Estimates, from a fitted model

# ML-estimated Young modulus [GPa]; ML-estimated thermal conductivity λ [W/(m K)]; ML-estimated bulk modulus [GPa]; ML-estimated heat of formation [eV per atom]; ML-estimated melting temperature T_m [kelvin]
Ce<sub>5</sub>Ti<sub>3</sub>Ni<sub>16</sub>As<sub>12</sub>: 154, 1.88, 130, -0.80, 1518
cubic hafnium pyrophosphate (Pa-3): 138, 6.9, 98, -2.96, 1844
AlSiIr6C4: 239, 13.2, 267, -0.11, 1698
CrMoO<sub>6</sub>: 40.0, 3.63, 28.8, -1.71, 661
Ti<sub>0.61</sub>Nb<sub>0.39</sub>C: 499, 37.7, 264, -0.91, 3211
Nb<sub>0.25</sub>Zr<sub>0.75</sub>N<sub>0.98</sub>: 393, 36.9, 252, -1.77, 3123
CaKPO4: 84, 2.42, 62, -3.02, 1596
TaIr<sub>2</sub>: 390, 17.6, 318, -0.60, 2714
Nb<sub>2</sub>P<sub>0.11</sub>Ge<sub>0.89</sub>Gd: 153, 10.3, 116, -0.56, 1925
cobaltic oxide: 295, 17.2, 236, -1.27, 1777
Nd<sub>2</sub>Cu<sub>1.8</sub>Ni<sub>0.2</sub>Mg: 46.1, 8.6, 53, -0.22, 941
AlHf<sub>6</sub>GeC<sub>4</sub>: 295, 20.7, 179, -0.95, 2895
Mn<sub>2</sub>Mg<sub>0.8</sub>Al<sub>0.2</sub>B<sub>2</sub>: 241, 11.9, 132, -0.31, 1635
Bi6C19SeO19: 27.2, 2.04, 21.2, -0.61, 683
fluorine (Im-3m): 8.9, 2.80, 3.93, -0.18, 75.9
ZnAl<sub>3</sub>Pd<sub>3</sub> (Ia-3d): 169, 43.5, 144, -0.79, 1422